Neural-network predictions for possibly hypothetical materials.

melt-quenched amorphous Ti0.83B0.17O1.915 by ML-r2SCAN+rVV10 (remark: a learned potential made the glass) => density ρ 3.6 g cm⁻³
O3Sm2 (space group P4_2/mnm), neutral vacancy on the O sublattice (V_O), oxygen chemical potential at its upper limit by ML-r²SCAN => E_form 6.6 eV